Task: estimate the ML-r2SCAN meta-GGA result for BaAlSiH [#15].
Answer: max. phononic bandgap width 452 cm⁻¹